Crystal  Space group  Method  Plasma frequency ω$_p$ [eV]
AsAuCe  #194  ML-r2SCAN  0.51
AlCr$_2$Mn$_3$  #123  ML-r2SCAN  4.00